Estimates, from a fitted model

# ML-estimated thermal expansion coefficient α [×10⁻⁶ K⁻¹]; ML-estimated volume per atom [Å³ per atom]; ML-estimated bulk modulus B [GPa]
TmS0.05O0.95Br, 17, 20.0, 46
CoO10Ti2V2, 7.6, 12.00, 100
S2TeO6, 20, 15.26, 24
AlSiYb, 13, 19.89, 75
Nd0.13Ca4.87P3O12F, 13, 12.52, 100
HfK2O3, 18, 17.56, 58
F6FeZn2, 12, 11.82, 100
Cr2O6Se, 6.9, 10.08, 190
Hf3TiO8, 7.0, 11.31, 180
Hf4TaN0.376C4.324, 6.9, 12.51, 250
GeN3P, 4.1, 11.48, 130
LiMnInTe3, 11, 31.0, 28
Li0.88Nb3O0.7N3.3 (P6_3/mcm, #193), 9, 10.79, 230
La0.94Ti0.06, 9, 36.2, 29
Y2.98Ca0.02GaO6, 10, 13.40, 150
Cu0.6Sn0.4 (I4_1/amd, #141), 19, 16.64, 90
K3Mg2O12Se2V, 19, 15.11, 44
Ge6Ni7Sc4, 13, 14.60, 140
ErBr0.06MoCl0.94O4, 11, 16.84, 68
Ba5P0.8Ta0.2N5, 16, 23.2, 48
In0.99Ga0.01HO2, 11, 9.93, 120
GdInNi (P6_3/mmc, #194), 14, 20.5, 80
AsMoO, 9, 14.42, 140
Y6Er2Mg8Nb2O25, 10, 11.77, 160